ML estimates for possibly hypothetical materials (not first-principles results).

Compound	Symmetry	Case	Functional	Remark	(+/0) charge transition level above the VBM [eV]
Li3NbTe4	P-43m	antisite Li on the Nb sublattice	ML-r²SCAN+rVV10 with HSE06 band edges	further charges may be stable	0.46
GeAs2	P-421m	As vacancy	ML-DD-RSH-CAM	further charges may be stable	0.24
CaMgGe	Pnma	Al on Mg's site	ML-r²SCAN with HSE06 band edges	further charges may be stable	0.27
Sr6Pd5O15	C2	interstitial H	ML-HSE	further charges may be stable	1.62
ordered BeSe0.2S0.8	I-4m2	antisite S on the Be sublattice	ML-r²SCAN with HSE06 band edges	further charges may be stable	0.83
Au2(SeO3)2(SeO4)	Cmc21	Sr on the Au site	ML-HSE	further charges may be stable	0.77
GdYZn2As2O2	P4mm	Cl on the O site	ML-DD-RSH-CAM	further charges may be stable	1.73
Rb3W2N5	I41	N vacancy defect	ML-HSE	further charges may be stable	2.26
MgTe	P6422	antisite Te on the Mg sublattice	ML-r²SCAN with HSE06 band edges	further charges may be stable	0.65
AgCd2GaS4	Pmn21	Si on the Ga site	ML-DD-RSH-CAM	further charges may be stable	2.78
Ag2CdSnSeO3	Cm	Sn vacancy defect	ML-HSE	further charges may be stable	0.50
PdSeO3	C2/m	vanadium on the Pd site	ML-DD-RSH-CAM	further charges may be stable	1.77
InF3	Pnma	H at an interstitial site	ML-DD-RSH-CAM	further charges may be stable	8.10
Ca2CoSbO6	I4/m	Br on the O site	ML-HSE	further charges may be stable	2.69
BeSiAs2	Pmc21	native Be interstitial	ML-HSE	further charges may be stable	1.00
C7H10N2O2	P-1	Ba on the N site	ML-HSE	further charges may be stable	2.33
Al3In4GaSb8	P-1	Mg on the Al site	ML-r²SCAN+rVV10 with HSE06 band edges	further charges may be stable	0.01
Cd2GeSiAs4	I-4	Sb on the Ge site	ML-r²SCAN+rVV10 with HSE06 band edges	further charges may be stable	0.99
YAgW2O8	Fm-3m	native Ag interstitial	ML-r²SCAN with HSE06 band edges	further charges may be stable	3.54
ordered Mg0.125Zn0.875O	Cm	Al on the Mg site	ML-r²SCAN with HSE06 band edges	further charges may be stable	2.80
antifluorite Mg2Si	-	Li on the Mg site	ML-r²SCAN with HSE06 band edges	further charges may be stable	0.01
SrSc2O4	Pnma	Dy on the Sr site	ML-HSE	further charges may be stable; 4f levels left out	4.98
Nb10TlFeO28	P1	Sr on the Nb site	ML-HSE	further charges may be stable	0.83